{"formula": "Cs2Hg3I8·H2O", "sg": "Cm", "xc": "ML-hybrid DFT (HSE06)", "ion-clamped dielectric constant": 4.1}
{"formula": "CsZnAlS3", "sg": "Cc", "xc": "ML-DFT (r2SCAN)", "ion-clamped dielectric constant": 4.1}
{"formula": "VCo2PPbO8", "sg": "I4_1cd", "xc": "ML-hybrid DFT (HSE06)", "ion-clamped dielectric constant": 4.1}
{"formula": "NaYSi2O6", "sg": "Fdd2", "xc": "ML-r2SCAN+U and HSE06", "ion-clamped dielectric constant": 2.7}
{"formula": "Ag3NbSe4 (silver niobium selenide)", "sg": "P-43m", "xc": "ML-hybrid DFT (HSE06)", "ion-clamped dielectric constant": 5.1}
{"formula": "Y2AgCuO4", "sg": "I4/mmm", "xc": "ML-r2SCANh", "ion-clamped dielectric constant": 4.6}
{"formula": "Ag2BeGeSe4", "sg": "I-4", "xc": "ML-hybrid DFT (HSE06)", "ion-clamped dielectric constant": 7.2}
{"formula": "TlPdF3 (thallium palladium fluoride)", "sg": "Pm-3m", "xc": "ML-hybrid DFT (HSE06)", "ion-clamped dielectric constant": 3.8}